We used a machine-learned model to estimate what the named method would give for every value below; these are not calculations or measurements. Some random noise has been added.

ML-predicted HSE06 hybrid DFT predicts the attachment energy (one extra neutral interstitial joining a neutral cluster, positive if bound) for an interstitial N atom attached to the dopant-decorated vacancy TeV in diamond cubic Si (Fd-3m) to be 4.12 eV.
The interstitial trapping energy (energy before capture minus energy after, neutral charge states throughout) that ML-predicted HSE06 hybrid DFT assigns to diamond cubic Si containing the Al_i defect attached to a single Al4V defect is 2.1 eV.
ML-predicted HSE06 hybrid DFT E_b for neutral pair from neutral constituents (positive if bound) for a silver substitutional complexed with oxygen in an interstitial position in Si: 0.4 eV.
Our ML-predicted HSE06 hybrid DFT estimate of the total binding energy (energy released on assembling the neutral cluster from isolated neutral defects) for the As3SV complex in Si is 8.1 eV.
Turning to H on Ge's site next to Pd on Ge's site in diamond-cubic Ge (Fd-3m), the ML-predicted HSE06 hybrid DFT binding energy (positive if they attract) (between neutral defects) amounts to 1.5 eV.
If ML-predicted HSE06 hybrid DFT is used for the Zn(Ge)-Pd(i) complex in zincblende Si0.5Ge0.5 (F-43m, atomically ordered alloy), the resulting binding energy (positive if they attract) (between neutral defects) is 1.8 eV.
Checked the ML-predicted HSE06 hybrid DFT binding energy Eb (neutral defects, energy released on pairing) for the (Zr_i–Pd_i) defect complex in zinc blende SiGe (modeled as an ordered alloy) and got about 1.0 eV.
Q: What is the ML-predicted HSE06 hybrid DFT binding energy (positive if they attract) (between neutral defects) for the complex formed by a Re dopant on a Si site and an Ag interstitial (Re(Si)–Ag(i)) in zincblende SiGe (ordered alloy structure)? A: 1.6 eV.
What does ML-predicted HSE06 hybrid DFT give for the interstitial detachment energy (cost of moving the added interstitial far from the cluster, all species neutral) of S at an interstitial site trapped by the N4V complex in diamond cubic Si (Fd-3m)? 1.63 eV.
For elemental silicon containing a single Na interstitial attached to a cluster of three As substituted next to a vacancy (remark: all defects neutral), the stepwise interstitial binding energy at the ML-predicted HSE06 hybrid DFT level of theory is 2.81 eV.
According to ML-predicted HSE06 hybrid DFT, the binding energy of the complex (energy cost of separating the pair) for neutral pair from neutral constituents for a nearest-neighbor Cd_Ge–Ca_Ge pair in α-germanium equals 1.43 eV.
